Surrogate-model predictions

BiOF (001) on a LaN (100) substrate; estimated r²SCAN+rVV10; ideal work of separation: 1.21 J/m2
Ni3Sn4 (001) on a Ga2Se3 (010) substrate; estimated r²SCAN+rVV10 (remark: this method failed a lab check: work of separation); ideal work of separation: 1 J/m2
TaIr3 (110) on a SrTl (111) substrate; estimated r²SCAN+rVV10; ideal work of separation: 3.01 J/m2
Fm-3m Pd(100) on Pna21 ZnGeN2(100); estimated r²SCAN+rVV10 (remark: this method failed a lab check: work of separation); ideal work of separation: 2.57 J/m2
In (001) on a Rb2CaH4 (001) substrate; estimated r²SCAN+rVV10 (remark: this method failed a lab check: work of separation); ideal work of separation: 0.39 J/m2
NiFe2O4 (100) [spinel (110)] on an InGaP2 (100) [zincblende (110)] substrate; estimated r²SCAN+rVV10; ideal work of separation: 1.54 J/m2
interface between Re (0001) and Co-terminated CoSi (111); estimated r²SCAN+rVV10 (remark: this method has passed no lab check, and failed one on pairs that react); ideal work of separation: 4.2 J/m2
Co2MnGa (110) on a cubic CdS (110) substrate; estimated r²SCAN+rVV10 (remark: this method failed a lab check: work of separation); ideal work of separation: 1.66 J/m2
Nb2B3 (111) on a Nb (111) substrate; estimated r²SCAN+rVV10; ideal work of separation: 4.19 J/m2
Zr (0001) on a ThRh3 (100) substrate; estimated r²SCAN+rVV10; ideal work of separation: 5.96 J/m2
hexagonal C (0001) on a CuMnAs (100) substrate; estimated r²SCAN+rVV10; ideal work of separation: 0.39 J/m2
PdGe (011) on a Nb (110) substrate; estimated r²SCAN+rVV10; ideal work of separation: 3.27 J/m2
ZrSi2 (001) on a cubic ZnS (110) substrate; estimated r²SCAN+rVV10 (remark: this method failed a lab check: work of separation); ideal work of separation: 0.92 J/m2
DyCl3 (010) on a ZnSnAs2 (110) substrate; estimated r²SCAN+rVV10; ideal work of separation: 0.3 J/m2
LaCuO3 (10-14) on an YIr2 (110) substrate; estimated r²SCAN+rVV10; ideal work of separation: 4.08 J/m2
LiPb (10-11) on a CuGaS2 (101) substrate; estimated r²SCAN+rVV10 (remark: this method failed a lab check: work of separation); ideal work of separation: 1.28 J/m2
Ag (100) on a BaZnOS (010) substrate; estimated r²SCAN+rVV10 (remark: this method failed a lab check: work of separation); ideal work of separation: 0.74 J/m2
cubic TaN (100) on a RbBr (100) substrate; estimated r²SCAN+rVV10 (remark: this method failed a lab check: work of separation); ideal work of separation: 0.36 J/m2
ScPd3 (100) on a NaTmS2 (10-14) substrate; estimated r²SCAN+rVV10 (remark: this method failed a lab check: work of separation); ideal work of separation: 1.8 J/m2
ErMg (110) on a Ta5N6 (0001) substrate; estimated r²SCAN+rVV10; ideal work of separation: 2.91 J/m2
Fm-3m Ca(110) on P-4m2 InGaP2(112) [zincblende (110)]; estimated r²SCAN+rVV10 (remark: this method failed a lab check: work of separation); ideal work of separation: 2.26 J/m2
Nb3Sn (110) on a SiS2 (110) substrate; estimated r²SCAN+rVV10 (remark: this method failed a lab check: work of separation); ideal work of separation: 1.72 J/m2
TiGe2 (111) on a Pb (100) substrate; estimated r²SCAN+rVV10; ideal work of separation: 0.99 J/m2
Mg (10-10) on an YAg (110) substrate; estimated r²SCAN+rVV10; ideal work of separation: 1.96 J/m2